# Approximate values from a learned model (not calculations)

We ran ML-r²SCAN+U on ZnGeMoO$_{5}$ (space group #51) and found that its valence-band hole effective mass is 2.4 mₑ.